Surrogate-model predictions

compound; space group; system; functional; result
4H-SiC; -; As at a Si site next to substitutional N on the Si sublattice; ML-HSE06; energy gain upon As_Si(+1) + N_Si(-1) → As_Si–N_Si(0) 0.89 eV
HfO2; Pca21; N migration by the interstitial mechanism, polar orthorhombic, charge -1; ML-r2SCAN; hopping barrier for long-range diffusion 0.93 eV